| Formula | Space group | Theory | Solar absorptance of an opaque sample [%] |
|---|---|---|---|
| HfSn | P213 | ML-r2SCAN meta-GGA | 47 |
| Mg2Au2Ga3 | P6_3/mmc | ML-r2SCAN meta-GGA | 27 |
| La2Ir4ZnGa3 | P-4m2 | ML-r2SCAN meta-GGA | 43 |
| Ho3ZnN | Pnma | ML-r2SCAN meta-GGA | 52 |
| CaHf7Ga5 | I4/mmm | ML-r2SCAN meta-GGA | 44 |
| Y8Zn14Cu14Ni3 | P4/mbm | ML-r2SCAN meta-GGA | 30 |
| Y15B2P12C | I-4 | ML-r2SCAN meta-GGA | 65 |
| TiAuZnSn | Pm | ML-r2SCAN meta-GGA | 45 |